Rough figures, taken from calculations and perturbed at random

When V_Sn-mediated Mg_Sn diffusion in rutile tin(IV) oxide (q = -6) is calculated with approximate HSE06 (remark: r2SCAN's barrier changed by -0.51 eV from the smaller supercell to the larger, so it may not be converged in the cell's size; The guest and the vacancy have formal charges of one sign, so they may repel, and be kept together only by the definition; In r2SCAN a form with the empty site further from the guest, or the host further rearranged, lies up to 1.0 eV below the lowest compact form; In r2SCAN, at the lowest form, a mostly filled level lies 0.35 eV above the host's conduction edge, so with that method's gap the defect may not hold this charge there), the migration energy (Em) for three-dimensional transport is 2.47 eV.